Machine-learning estimates, not calculations

| Crystal | Method | Remark | Work of separation [J/m²] |
|---|---|---|---|
| TaN(10-10) (P-62m)/hexagonal PtSb(10-10) junction | surrogate r2SCAN+rVV10 | - | 2.17 |
| cubic LaTe(100)/tetragonal CoGa3(001) junction | surrogate r2SCAN+rVV10 | - | 1.82 |
| hexagonal BaAg5(11-21)/orthorhombic SrCaSi(001) junction | surrogate r2SCAN+rVV10 | this method failed a lab check: work of separation | 1.31 |
| orthorhombic TiGe2(010)/cubic LaP(100) junction | surrogate r2SCAN+rVV10 | this method failed a lab check: work of separation | 1.09 |